Machine-learning estimates, not calculations

compound; functional; remark; work of separation [J/m²]
TbMg(100)/La3TaO7(001) interface; ML-r2SCAN+rVV10; this method failed a lab check: work of separation; 2.1
K(110) in contact with rock salt-type BaO(110); ML-r2SCAN+rVV10; this method failed a lab check: a work of adhesion's change between two substrates; 0.6
CuZn(110) in contact with N-ended antiperovskite-type Ti3AlN(111); ML-r2SCAN+rVV10; this method has passed no lab check, and failed one on pairs that react; 2.3
Pm-3m TbHg(110) on F-43m CdSe(110); ML-r2SCAN+rVV10; this method failed a lab check: work of separation; 1.5
Sr2Ru3O10(100)/AgCd2GaS4(110) interface; ML-r2SCAN+rVV10; this method failed a lab check: work of separation; 0.5
hexagonal CdS(10-10)/SiO2(100) [P41212] interface; ML-r2SCAN+rVV10; -; 1.7
P6/mmm YB2(11-20) on P4/mmm TiAlN2(001) [rock salt (100)]; ML-r2SCAN+rVV10; -; 2.3
Nb5Se4(110)/FePt(101) interface; ML-r2SCAN+rVV10; -; 2
I4/mcm W2B(101) on P3221 SiO2(10-10); ML-r2SCAN+rVV10; this method failed a lab check: work of separation; 3
TmTl(100)/NbSb2(20-1) interface; ML-r2SCAN+rVV10; -; 2.6
TiTe2(0001)/SrPd5(10-10) interface; ML-r2SCAN+rVV10; -; 1.7
TiSe(10-10)/NbSe3(001) interface; ML-r2SCAN+rVV10; -; 0.9